# Surrogate-model predictions for real and hypothetical materials

ML-DFT (r2SCAN) run on Mg2Hf4CN [P-3m1] finished: reflectance (650 nm) = 51.4 %